K2Li2Ga4GeTe10 (P1) by ML-DFT (r2SCAN) -> r2SCAN high-frequency relative permittivity 6.93
C (No. 194), La at infinite dilution by ML-r2SCAN+rVV10 -> dissolution energy from the elemental solute 6.91 eV
RuAuRe2N4 (No. 187) by ML-DFT (r2SCAN) -> formation enthalpy -0.05 eV/atom
ScZrRuAg (No. 99) by ML-DFT (r2SCAN) -> plasma energy ħω_p 4.14 eV
amorphous Se68Ta25La7 oxide by an ML model of a learned potential -> mass density 4.67 g cm⁻³
Ga21Cu4Pd10Pt5 (No. 123) by ML-DFT (PBEsol) -> ρ(300 K) 18.7 μΩ·cm
SrBeF4 (I41/amd) by ML-DFT (r2SCAN) -> total (electronic + ionic) dielectric constant 5.35
Hg0.625Zn0.375Te/In0.625Al0.375As0.75P0.25 on GaSb(110) by ML-HSE06 + spin-orbit coupling (remark: this method failed a lab check) -> CBO (second layer relative to the first layer) -0.19 eV
Y4PtTe2S (No. 10) by ML-r2SCAN+rVV10 -> predicted energy gap 0.00 eV
Rb3AuO(100) contacted by RuAl(110) by ML-r2SCAN+rVV10 with HSE06 band edges (remark: this method failed a lab check) -> electron injection barrier 0.09 eV
Ru2IrO5 (Pm) by ML-DFT (r2SCAN) -> formation enthalpy -0.96 eV/atom
BaMg2As2 (No. 164), Sb_As defect by ML-hybrid DFT (HSE06) (remark: further charges may be stable) -> (+/0) donor level above the valence band 0.01 eV
YBi2WO8(131) (No. 65) by ML-DFT (r2SCAN) -> γ_surf 0.50 J/m²
Ta2Y3Ga(10-12) (No. 194) by ML-DFT (r2SCAN) -> H adsorption energy (r2SCAN) -1.14 eV
In0.0625Ga0.9375As0.625P0.375/In0.25Al0.75As0.25P0.75 on GaAs(110) by ML-HSE06 + spin-orbit coupling (remark: this method failed a lab check) -> CBO (second layer relative to the first layer) -0.02 eV
Ba2In3Sn (No. 8) by ML-DFT (r2SCAN) -> plasma energy ħω_p 2.45 eV
glassy As44Te48S8 by ML-hybrid DFT (HSE06) (remark: a learned potential made the glass) -> predicted band gap excluding tail states 1.43 eV
CsRb2Li2Br6 (No. 12) by ML-r2SCAN+U+rVV10 -> formation enthalpy -1.64 eV/atom
Ge/ZnS0.0625Se0.9375, (110) orientation, at the in-plane lattice constant of Zn0.4375Mg0.5625S by ML-HSE06 + spin-orbit coupling (remark: this method failed a lab check) -> CBO (second layer relative to the first layer) 0.18 eV
Nb3Au2 contact on c-BN(110) by ML-DFT (r2SCAN) -> interfacial energy per unit area (γ_int) 3.56 J/m²
Be in an hcp Co matrix (T = 700 K) by ML-DFT (r2SCAN) -> grain boundary segregation free energy -0.28 eV
NaBr(100) on Si2N2O(100) by ML-r2SCAN+rVV10 with HSE06 band edges -> VBO (film relative to the substrate) 1.11 eV
glassy La37Ge19S44 by ML-r2SCAN+rVV10 (remark: a learned potential made the glass) -> formation energy per atom (E_form) -1.67 eV/atom
Pnma LaAsTe(101) on P63mc ZnS(0001)A [4H polytype] by ML-r2SCAN+rVV10 (remark: this method failed a lab check) -> work per unit area to separate the interface into two free surfaces 0.77 J/m²
ordered AgBSe0.5S1.5 (No. 5), carriers: holes by ML-HSE06 with spin-orbit coupling where it matters, averaged at 300 K, over all directions -> avg. m_h* at the HSE06 level 0.87 m₀
CaIr2O5 (No. 2) by ML-hybrid DFT (HSE06) -> predicted energy gap 0.57 eV
LaOS(110) contacted by Mo3B2(110) by ML-r2SCAN+rVV10 with HSE06 band edges (remark: this method failed a lab check) -> electron injection barrier 1.63 eV
La2TiZn2 (C2/m) by ML-DFT (r2SCAN) -> predicted energy gap 0.00 eV
LiCdCl3(11-20) (No. 161) by ML-r2SCAN+rVV10 -> γ_surf 0.40 J/m²
C6H12N2O7Te (No. 2) by ML-r2SCAN+rVV10 -> bulk modulus B_0 22.1 GPa
amorphous W73Si16Zr6Ti5 by ML-DFT (r2SCAN) (remark: a learned potential made the glass) -> mass density 15.21 g cm⁻³
CsAu(IO3)4 (C2) by ML-DFT (r2SCAN) -> electronic contribution to the dielectric constant 3.82